Approximate values from a learned model for real and hypothetical materials:

Pm-3m PdCu3(110) on P-3m1 SnS2(0001); ML-r²SCAN+rVV10 with HSE06 band edges (remark: this method failed a lab check); E_c − E_F at the interface 0.46 eV